# Machine-learning estimates (not first-principles results)

6H-SiC(000-1) with a TiFe overlayer / ML-DFT-r2SCAN / energy per unit interface area 2.1 J/m2